Predictions of a model fitted to DFT (not simulated directly).

orthorhombic ScNiOs (Imma, No. 74) | ML-r2SCAN | E_f -0.44 eV atom⁻¹
BiLiTe2 (P3m1), (0001) surface | ML-r2SCAN+rVV10 | specific surface energy 0.27 J m-2
amorphous Si23Sb7Se70 | ML-r2SCAN+D3 (remark: a learned potential made the glass) | estimated gap without tail states 2.03 eV
tetragonal BaCa3UN4O (P4/nmm, No. 129) | ML-r2SCAN | hole eff. mass 1.12 m0
triclinic K2Mo3S4 (100) surface (P-1, No. 2) | ML-r2SCAN | ionization energy 2.90 eV
Sr2NiPtN (P4/mmm) | ML-r2SCAN | estimated E_gap 0.00 eV
amorphous Sr38Nb29Hf20Sb13 oxide | ML-r2SCAN+rVV10 (remark: a learned potential made the glass) | density 5.48 g/cm^3
tetragonal TaO2(100)/tetragonal SrMoO4(101) stack | ML-r2SCAN+rVV10 (remark: this method failed a lab check) | work of separation per unit area 0.85 J m-2
Td-WTe2 contact to MoSSe monolayer (S side down) | ML-r2SCAN+rVV10 with HSE06 band edges (remark: this method failed a lab check) | Schottky barrier Φn 0.33 eV
Co49Fe33B18 metallic glass (at.%) | ML-r2SCAN (remark: a learned potential made the glass; the modulus is about 15% above a fully relaxed glass's) | elastic modulus 174 GPa
Rb3Tl2In3Ga2Te5 (Pmm2) | ML-r2SCAN (remark: without LO-TO splitting) | highest optical phonon frequency at Γ 205 cm^-1
tetragonal MgIr3 (I4/mmm, No. 139) | ML-r2SCAN | ρ(300 K) 25.4 μΩ cm